Approximate values from a learned model for materials that may not exist (not calculations):

ML-DFT-r2SCAN predicts that NaAsF6 [R-3, No. 148] has a predicted least direct gap with spin-orbit coupling of 6.88 eV. ML-DFT-HSE06 predicts that Fr2AgLaBr6 [P4/m, No. 83] has a predicted least direct gap with spin-orbit coupling of 4.58 eV. ML-GW (G0W0 from r²SCAN) gives BGa3N4 [Cm, No. 8] a predicted least direct gap with spin-orbit coupling of 4.14 eV. ML-DFT-HSE06 predicts that NbOBr3 [C2, No. 5] has a predicted least direct gap with spin-orbit coupling of 2.87 eV. ML-DFT-HSE06 predicts that Na2Li4Ta3S3Cl15 [I4mm, No. 107] has a predicted least direct gap with spin-orbit coupling of 3.02 eV. ML-r²SCAN+rVV10 gives BaLa2S4 [Cmcm, No. 63] a predicted least direct gap with spin-orbit coupling of 1.92 eV. ML-DFT-HSE06 gives Sc2SnTe4 [P4122, No. 91] a predicted least direct gap with spin-orbit coupling of 0.84 eV. ML-DFT-HSE06 predicts that Dy4GaSbO9 [Aea2] (remark: 4f levels left out) has a predicted least direct gap with spin-orbit coupling of 4.46 eV. ML-DFT-r2SCAN gives Bi7Se3S3F9 [Cmc21, No. 36] a predicted least direct gap with spin-orbit coupling of 1.43 eV. ML-DFT-HSE06 gives K4Ta2S11 [P-1] a predicted least direct gap with spin-orbit coupling of 2.66 eV. ML-DFT-HSE06 predicts that K3Ac3HfSe8 [R-3m, No. 166] has a predicted least direct gap with spin-orbit coupling of 2.54 eV. ML-DFT-r2SCAN predicts that BaSn2S3 [P-3m1, No. 164] has a predicted least direct gap with spin-orbit coupling of 0.76 eV.